Estimated by a model fitted to DFT

4H-silicon carbide, vacancy-assisted diffusion of substitutional iodine on silicon sites, singly positive by ML-estimated r2SCAN -> migration barrier 5.66 eV
wurtzite AlN (P63mc), As on N's site next to Hf on Al's site by ML-predicted HSE06 (remark: shallow levels aren't counted) -> transition level below conduction band (+2/+1) 4.86 eV
quartz (silica) (P3_221, trigonal), K_Si-P_O by estimated HSE06 -> binding energy (positive if they attract) (K_Si(0) + P_O(+1) → K_Si–P_O(+1)) 6.56 eV
zincite (zinc oxide), Cu_Zn-Na_i by ML-estimated HSE06 -> binding energy (positive if they attract) (Cu_Zn(0) + Na_i(+1) + e⁻ → Cu_Zn–Na_i(0)) 0.85 eV
cubic scandia, C_O-Li_i by surrogate HSE06 (remark: shallow levels aren't counted) -> transition level above valence band (+1/0) 2.98 eV
zinc-blende boron nitride, interstitial bromine diffusion, singly positive by estimated r2SCAN -> migration barrier 2.52 eV
2H-WS2 (P63/mmc), Y on W's site next to interstitial N by ML-estimated HSE06 (remark: shallow levels aren't counted) -> transition level below conduction band (0/-1) 0.94 eV
hafnia (Pca2_1, orthorhombic), Lu_Hf-Ni_i by ML-predicted HSE06 (remark: shallow levels aren't counted) -> transition level above valence band (+1/0) 2.55 eV
CuAu-I ordered GaInAs2, Ge_In-Ni_Ga, ordered mixed crystal by ML-predicted HSE06 -> binding energy (positive if they attract) (Fermi level at mid-gap) 0.22 eV
molybdenite (molybdenum disulphide) (P6_3/mmc, hexagonal), As_S-Li_Mo by estimated HSE06 (remark: shallow levels aren't counted) -> transition level below conduction band (-1/-2) 0.49 eV
cuprite copper(I) oxide, interstitial carbon diffusion, doubly positive by ML-predicted r2SCAN -> migration barrier 0.83 eV
hcp titanium, vacancy-assisted diffusion of substitutional arsenic on titanium sites by estimated r2SCAN -> migration barrier 0.92 eV
monoclinic gallium(III) oxide, Y_Ga-v_Ga by ML-HSE06 (remark: shallow levels aren't counted) -> transition level above valence band (+1/0) 1.16 eV
corundum aluminum oxide, interstitial tantalum diffusion, singly positive by surrogate r2SCAN -> migration barrier 2.71 eV
zinc-blende indium phosphide (F-43m, cubic), K_In-N_i by ML-HSE06 -> binding energy (positive if they attract) (K_In(-2) + N_i(+1) → K_In–N_i(-1)) 1.22 eV
zinc-blende AlAs (F-43m), Hf on Al's site next to Te on As's site by ML-HSE06 -> binding energy (positive if they attract) (Hf_Al(+1) + Te_As(+1) → Hf_Al–Te_As(+2)) -0.37 eV